Machine-learning estimates, not calculations

1. 4H-carborundum (P63mc, hexagonal), vacancy-assisted diffusion of substitutional I on Si sites, 1- charge state: ML-estimated r²SCAN migration barrier 4.36 eV
2. BAs (F-43m), Be migration by the vacancy mechanism, zinc-blende, on B's site, paired with a vacancy of B, charge -4: ML-estimated HSE06 migration barrier 3.54 eV
3. germanium (Ge), Mn interstitial migration, 1+ charge state: ML-estimated r²SCAN migration barrier 0.34 eV
4. ZrO2 (P42/nmc), Sb migration by the vacancy mechanism, tetragonal, on Zr's site, paired with a vacancy of Zr, charge -3: ML-r²SCAN migration barrier 2.96 eV
5. fluorite-type calcium difluoride (Fm-3m, cubic), vacancy-assisted diffusion of substitutional Ge on Ca sites, 2- charge state: ML-predicted r²SCAN migration barrier 1.71 eV
6. Cu2O (Pn-3m), Si migration by the interstitial mechanism, cuprite, charge 0: surrogate r²SCAN migration barrier 0.67 eV
7. cadmium(II) telluride (CdTe), vacancy-assisted diffusion of substitutional Si on Te sites, neutral charge state: surrogate r²SCAN migration barrier 1.34 eV
8. gallium mononitride (GaN), Fe interstitial migration, 3+ charge state: estimated r²SCAN migration barrier 1.48 eV
9. YOF (R-3m), Au migration by the interstitial mechanism, rhombohedral, charge +2: surrogate r²SCAN migration barrier 1.55 eV
10. zinc telluride (ZnTe), vacancy-assisted diffusion of substitutional Zr on Zn sites, neutral charge state: surrogate r²SCAN migration barrier 1.46 eV
11. zinc monoselenide (ZnSe), Ge interstitial migration, 2+ charge state: surrogate HSE06 migration barrier 0.93 eV
12. zircon-type hafnium(IV) silicate (I41/amd, tetragonal), Mn interstitial migration, 1+ charge state: ML-estimated r²SCAN migration barrier 0.51 eV
13. GaSb (F-43m), W migration by the vacancy mechanism, zinc-blende, on Ga's site, paired with a vacancy of Ga, charge +1: surrogate r²SCAN migration barrier 1.9 eV
14. rutile tin(IV) oxide (P42/mnm, tetragonal), Hf interstitial migration, 2+ charge state: ML-estimated HSE06 migration barrier 1.89 eV
15. α-quartz germanium oxide (P3121, trigonal), B interstitial migration, 3+ charge state: estimated HSE06 migration barrier 0.82 eV
16. bulk 2H-tungsten(IV) sulfide (P63/mmc, hexagonal), P interstitial migration, 1+ charge state: ML-estimated HSE06 migration barrier 0.9 eV
17. AlN (P63mc), Se migration by the vacancy mechanism, wurtzite, on N's site, paired with a vacancy of N, charge +2: estimated r²SCAN migration barrier 4.82 eV
18. anatase titanium(IV) oxide (I41/amd, tetragonal), F interstitial migration, 1- charge state: surrogate r²SCAN migration barrier 0.49 eV